Estimates, from a fitted model

# ML-estimated elastic constant C12 [GPa]; ML-estimated thermal conductivity [W/(m K)]
TiMn intermetallic is 73 23.3
Fe2.808Cu0.117Ca0.081Mg0.069La1.9Si3O12 is 89 2.34
TbAlFe<sub>2</sub> intermetallic is 74 8.2
erbium zirconium manganese fluoride ErZrMnF<sub>9</sub> is 53 1.42
Sn<sub>2</sub>AgIF<sub>8</sub> is 23.1 1.05
Sb7W3 is 87 6.4
Fe<sub>4</sub>Bi intermetallic is 85 13.1
Mn<sub>0.92</sub>Ag<sub>0.08</sub> intermetallic is 65 11.7